Approximate values from a learned model for real and hypothetical materials (not simulated directly)

* AlMg₂AgO₄(100) (space group I4̄2m): ML-r2SCAN meta-GGA surface energy 1.50 J/m2
* Hg0.0625Cd0.9375S/Hg0.1875Zn0.1875Mg0.625S on GaAs(001): ML-HSE06+SOC (remark: this method failed a lab check) electron barrier from the first layer into the second 0.72 eV
* CdNi₆Ca₁₂(110) (space group Im3̄): ML-r2SCAN meta-GGA adsorption energy of NH3 by r2SCAN -0.74 eV
* Sr3Ca3Al5CuPd3 (space group Pm): ML-r2SCAN meta-GGA estimated band gap 0.00 eV
* Ag2BiO4 (space group P2/m): ML-r2SCAN meta-GGA estimated band gap 0.00 eV
* FeGe on AlSb(110): ML-r2SCAN meta-GGA interface energy 1.40 J/m²
* IrHf₃(210) (space group Pm3̄n): ML-r2SCAN meta-GGA work function 3.82 eV
* amorphous Zr74Ba26 oxide: ML-r2SCAN+rVV10 (remark: a learned potential made the glass) Young's modulus 94 GPa
* NaAgZnI4 (space group Imma): ML-r2SCAN meta-GGA hole mass 1.42 m_e
* AlGaCu₂Se₂S₂ (space group C2), Al-site In (In_Al), at the chemical potential limit most favorable to the defect: ML-r2SCAN with HSE06 band edges (remark: further charges may be stable) formation energy with Fermi level in mid gap 0.13 eV
* amorphous N39Si30Mo19H12 at 2.541 g/cm³: ML-r2SCAN meta-GGA (remark: a learned potential made the glass) static dielectric constant 10.8
* SrS₃ (space group Aea2), S-site N (N_S): ML-r2SCAN+rVV10 with HSE06 band edges (remark: further charges may be stable) transition level above valence band (0/-1) 1.18 eV
* Al₂MgGeN₄ (space group I4̄2m), Ge vacancy (V_Ge), at the chemical potential limit most favorable to the defect: ML-r2SCAN with HSE06 band edges (remark: further charges may be stable) formation energy with Fermi level in mid gap 8.32 eV
* AsMnFeTaN₄(112) (space group P4̄2₁m): ML-r2SCAN meta-GGA surface energy 1.21 J/m2
* HfMo/a-ZrO₂ gate stack: ML-r2SCAN meta-GGA (remark: a learned potential made the glass; this method failed a lab check) effective work function 3.76 eV
* β-(AlₓIn₁₋ₓ)₂O₃ (x = 0.75)/β-AlₓIn₁₋ₓGaO₃ (x = 0.75), pseudomorphic on β-Al₀.₂₅Ga₁.₇₅O₃(2̄01): an ML model of a dielectric-dependent hybrid+SOC (remark: this method failed a lab check) electron barrier from the first layer into the second -0.46 eV
* SrInAsTe (space group R3m), (11-20) surface: an ML model of the study of adsorption in HSE06 (starting from r2SCAN+rVV10's structures) adsorption energy of S by HSE06 -0.50 eV
* Ba2RaCa15S18 (space group P1), La on Ca's site: ML-r2SCAN+rVV10 with HSE06 band edges (remark: further charges may be stable) transition level above valence band (+1/0) 3.21 eV
* amorphous Hf52Cu24Al15Ti9 oxide: ML-r2SCAN+rVV10 (remark: a learned potential made the glass) density 7.62 g/cm³
* Ti₂PtLa (space group Cmcm): ML-DFT (PBEsol) bulk modulus 94 GPa
* GaAs₁₋ₓPₓ (x = 0.0625)/Al₀.₁₈₇₅Ga₀.₈₁₂₅As₀.₉₃₇₅Sb₀.₀₆₂₅, pseudomorphic on Ge(110): ML-HSE06+SOC (remark: this method failed a lab check) electron barrier from the first layer into the second 0.11 eV
* TiN₃Cl₃ (space group P1̄): ML-r2SCAN+rVV10, without spin-orbit coupling mean electron mass 12.0 m_e
* (Po,Li)Ox-inserted amorphous SiO₂/HfO₂ (inserted cations: 50% Po, 50% Li): ML-r2SCAN meta-GGA (remark: a learned potential made the glass; this method failed a lab check; the HfO2 is largely crystalline) threshold shift -1.030 V
* a-SiZrO₄/InGaAs₂ interface: ML-r2SCAN with hybrid band edges (remark: a learned potential made the glass; this method failed a lab check) electron barrier 3.30 eV
* Ti₁₁Ca₁₂H₂O₃₃ (space group P1): ML-r2SCAN, with HSE06's ε∞ static permittivity 48.7
* AlLi₂NF₂ (space group P4/nmm): ML-HSE06 hybrid DFT electronic permittivity 2.91
* Si2IrGe (space group P21/m), (111) surface: ML-r2SCAN meta-GGA work function 4.67 eV
* Cr₇Pb₈PoO₃₂ (space group P1): ML-r2SCAN meta-GGA mean electron mass 7.0 m_e
* P6₃/mmc tungsten disulfide (0001) on P4̄m2 Si₃Ge(210) [diamond structure (310)]: ML-r2SCAN+rVV10 with HSE06 band edges valence offset (film less substrate) -0.32 eV
* ZnCaF₄ (space group C2/c): ML-r2SCAN meta-GGA (remark: without LO-TO splitting) top optical phonon 485 cm-1
* Cu₄KSb₂ (space group R3̄m): ML-r2SCAN+rVV10 estimated band gap 0.00 eV
* Mn₃Ba₂Te₂OF₄ (space group I4/mmm), vacancy-mediated F self-diffusion, ion charge: -1, path: the easiest: ML-r2SCAN on a learned potential's paths migration barrier 0.53 eV